Estimates from a network trained on simulations for real and hypothetical materials (not first-principles results)

* C2Nb2Ni3 (Cmmm): ML-DFT-PBEsol electrical resistivity at 300 K 33 micro-ohm cm
* BiPtTa (F-43m): ML-DFT-r2SCAN ε_elec from r2SCAN 24
* monolayer MoS2 on W(100): ML-r²SCAN+rVV10 work of separation without relaxation 2.8 J/m^2
* B0.7P0.2Ti0.1O1.75 glass: ML-r²SCAN with HSE06's shift (remark: a learned potential made the glass; this method failed a lab check) predicted band gap energy by the Tauc method 4.8 eV
* Ag3CuPt4 (P2/m), Pt–Ag antisite pair, charge: 0: ML-r²SCAN+rVV10 E_f (close antisite pair) 0.1 eV
* B8BrIr8 (C2/m), (10-1)-oriented surface: an ML model of the study of adsorption in HSE06+D4 (starting from r²SCAN's structures) adsorption energy of hydrogen from HSE06 with the D4 dispersion correction -0.5 eV
* TaN(100) (Fm-3m) on top of PbSe(100) (Fm-3m): ML-r²SCAN+rVV10 with HSE06 band edges (remark: this method failed a lab check) n-type SBH -0.7 eV
* BaI5NbO16 (Cc), (11-1)-oriented surface: ML-DFT-r2SCAN ionization potential (IP) 7.0 eV
* Ba3UN4 (I4/mmm), (114) surface: ML-DFT-r2SCAN ionization potential (IP) 2.1 eV
* CuTe(001) (Pmmn) on top of HoAuSn(110) (F-43m): ML-r²SCAN+rVV10 with HSE06 band edges (remark: this method failed a lab check; 4f levels left out) n-type SBH 0.1 eV
* glassy Fe0.59Zr0.32B0.09: ML-DFT-r2SCAN (remark: a learned potential made the glass) formation energy E_f 0.0 eV/atom
* Au(100) (Fm-3m) on top of GaAs(110) (F-43m): ML-r²SCAN+rVV10 (remark: this method failed a lab check) interface separation energy 1.3 J/m^2